Rough figures, taken from calculations and perturbed at random.

Property: metastable transition level below conduction band (+2/+1); system: Al on Hf's site next to N on O's site in HfZrO4 (Pc, an ordered alloy); approximate HSE06 value: 3.36 eV.
As for Ta on Zr's site next to interstitial H in monoclinic ZrO2 (P21/c), the metastable transition level below conduction band (+2/+1) with approximate HSE06 comes out at 1.52 eV.
For the metastable transition level below conduction band (-1/-2) of N replacing O adjacent to N replacing O in anatase (TiO<sub>2</sub>) (remark: a level of N_O–N_O may be missing), approximate HSE06 yields 1.72 eV.
Estimated metastable transition level below conduction band (-1/-2) for P replacing Si adjacent to interstitial H in zircon (ZrSiO<sub>4</sub>) (approximate HSE06): 1.08 eV.
For Mg replacing Al adjacent to interstitial H in α-Al<sub>2</sub>O<sub>3</sub> (R-3c), the approximate HSE06 metastable transition level below conduction band (-1/-2) is 2.25 eV.
In the approximate HSE06 description of N replacing O adjacent to the Sc vacancy in cubic Sc<sub>2</sub>O<sub>3</sub>, the metastable transition level below conduction band (-1/-2) is 2.6 eV.
For the metastable transition level below conduction band (+4/+3) for C replacing O adjacent to Sc replacing Hf in ordered Hf<sub>0.5</sub>Zr<sub>0.5</sub>O<sub>2</sub> (Pc, an ordered alloy) (remark: the host may rearrange around C_O–Sc_Hf(+3)), the approximate HSE06 value is 3.28 eV.
The approximate HSE06 data give the metastable transition level below conduction band (+1/0) for F on O's site next to Ga on Mg's site in MgO (Fm-3m) as 2.10 eV.
Going by approximate HSE06, the metastable transition level below conduction band (+2/+1) for C replacing N adjacent to interstitial H in beta-Si<sub>3</sub>N<sub>4</sub> should be 5.4 eV.
With approximate HSE06, the metastable transition level below conduction band (0/-1) for Mg replacing Zr adjacent to Sr replacing Zr in baddeleyite (ZrO<sub>2</sub>) (remark: the host may rearrange around Mg_Zr–Sr_Zr(0)) is about 4.1 eV.
